Rough figures, taken from calculations and perturbed at random

| formula | symmetry | case | functional | remark | migration energy (E_m) for three-dimensional transport [eV] |
|---|---|---|---|---|---|
| zinc-blende indium phosphide | F4̄3m | interstitial Pd diffusion, q = 0 | approximate r2SCAN | - | 0.72 |
| zinc-blende boron nitride | F4̄3m | diffusion of the P_{N}-V_{N} complex, q = +1 | approximate HSE06 | - | 7.13 |
| bixbyite indium oxide | Ia3̄ | interstitial Zr diffusion, q = +4 | approximate r2SCAN | In r2SCAN a form with the displaced host atom further from the guest, or the host further rearranged, lies up to 0.8 eV below the lowest compact form; The lowest form's or the saddle's largest moves, in the smaller cell and then in HSE06, add up to over 0.8 Å, so HSE06's value is less sure | 2.13 |